## CsGe3 (R-3c), calculated at 300 K
ML-r²SCAN results
isotopically pure lattice thermal conductivity: 0.63 W m⁻¹ K⁻¹

## V4Zn3Ag8GeO19 (P-3m1), calculated at 300 K
ML-r²SCAN results
isotopically pure lattice thermal conductivity: 1.19 W m⁻¹ K⁻¹

## Y2CoFeO6 (R-3), calculated at 300 K
ML-r2SCAN+U results
isotopically pure lattice thermal conductivity: 3.8 W m⁻¹ K⁻¹

## Ni2InAlO5 (C2/m), calculated at 300 K
ML-r2SCAN+U results
isotopically pure lattice thermal conductivity: 17.8 W m⁻¹ K⁻¹

## AgSF6 (P-1), calculated at 300 K
ML-r2SCAN+U results
isotopically pure lattice thermal conductivity: 1.06 W m⁻¹ K⁻¹

## C13H10N2O2 (Pm)
ML-r²SCAN results
directionally averaged lattice thermal conductivity κl at 300 K for a monoisotopic composition (Peierls–Boltzmann equation, r2SCAN): 1.73 W m⁻¹ K⁻¹

## SrTi4O9 (Pmmn)
ML-r²SCAN results
directionally averaged lattice thermal conductivity κl at 300 K for a monoisotopic composition (Peierls–Boltzmann equation, r2SCAN): 2.70 W m⁻¹ K⁻¹

## Cs2NaFeF6 (Fm-3m), at 300 K
ML-r2SCAN+U results
isotopically pure lattice thermal conductivity: 1.67 W m⁻¹ K⁻¹

## Lu2HfSnS6 (Fdd2), at 300 K
ML-r²SCAN results
isotopically pure lattice thermal conductivity: 1.53 W m⁻¹ K⁻¹

## TiPoS4 (C2/m), calculated at 300 K
ML-r2SCAN+rVV10 results
isotopically pure lattice thermal conductivity: 4.2 W m⁻¹ K⁻¹

## LuGa3Sb4 (P-43m)
ML-r2SCAN+rVV10 results
directionally averaged lattice thermal conductivity κl at 300 K for a monoisotopic composition (Peierls–Boltzmann equation, r2SCAN): 5.9 W m⁻¹ K⁻¹

## Ba4B6O13 (I-43m), temperature: 300
ML-r²SCAN results
directionally averaged lattice thermal conductivity κl at 300 K for a monoisotopic composition (Peierls–Boltzmann equation, r2SCAN): 1.41 W m⁻¹ K⁻¹

## La2KP2O (C2/m), calculated at 300 K
ML-r²SCAN results
isotopically pure lattice thermal conductivity: 2.58 W m⁻¹ K⁻¹

## YAg2AuS4O (P21), calculated at 300 K
ML-r²SCAN results
isotopically pure lattice thermal conductivity: 0.81 W m⁻¹ K⁻¹

## Tl3SbO4 (P63)
ML-r2SCAN+rVV10 results
directionally averaged lattice thermal conductivity κl at 300 K for a monoisotopic composition (Peierls–Boltzmann equation, r2SCAN): 0.66 W m⁻¹ K⁻¹

## Rb2NiH4 (I4/mmm), temperature: 300
ML-r²SCAN results
directionally averaged lattice thermal conductivity κl at 300 K for a monoisotopic composition (Peierls–Boltzmann equation, r2SCAN): 3.4 W m⁻¹ K⁻¹